Values estimated by a neural network for materials that may not exist (not first-principles results).

[ML-DFT-r2SCAN] Cs2NiO3 (cesium nickel oxide) in Cmce (remark: without LO-TO splitting): top zone-centre optical mode = 744 cm⁻¹
[ML-DFT-r2SCAN] CsRb2LaTe2Pd2O10 in Pmmn, at 300 K: isotopically pure κ_ph = 1.70 W m-1 K-1
[ML-r²SCAN+rVV10] Cs2Zn3SnP4 (cesium zinc tin phosphide) in Ibam: E_f = -0.42 eV atom⁻¹
[ML-r²SCAN with HSE06's shift] Hf₀.₅₄Si₀.₃₃Al₀.₁₃OxNy glass (N/(N+O) = 0.05) (remark: a learned potential made the glass; this method failed a lab check): predicted E_Tauc = 5.22 eV
[ML-DFT-r2SCAN] Al2CoCu intermetallic in P4/mmm, (101) facet: r²SCAN adsorption energy of H = -0.51 eV
[ML-r²SCAN+rVV10 with HSE06 band edges] P4/mmm Ca3BN3(110) covered by Ibam SiS2(100): valence-band edge of the film above that of the substrate = -3.35 eV
[ML-DFT-r2SCAN] Ir with Cd in solid solution (500 K): grain boundary segregation free energy = -0.83 eV
[ML-r²SCAN+rVV10] RuRhGaSn intermetallic in F-43m, (111) facet: E_vac − E_F = 4.70 eV